Estimated by a model fitted to DFT

anatase TiO2 in I4_1/amd, no. 141, nearest-neighbor Hf_{Ti}–Al_{Ti} pair by ML-predicted hybrid DFT (HSE06) (remark: shallow levels aren't counted) -> (0/−1) level relative to the valence band maximum 0.78 eV